MgPt₂Y [P4/mmm]; ML-PBEsol with spin–orbit coupling; resistivity ρ at 300 K: 8.8 μΩ-cm
Cu₈Ge₄Zr₃ [P4̄3n]; ML-r2SCAN; resistivity ρ at 300 K: 60 μΩ-cm
C₂Ta₃ [Pbcm]; ML-r2SCAN; resistivity ρ at 300 K: 45.7 μΩ-cm
CaCu₂Ga₃ [P6/mmm]; ML-PBEsol with spin–orbit coupling; resistivity ρ at 300 K: 11.4 μΩ-cm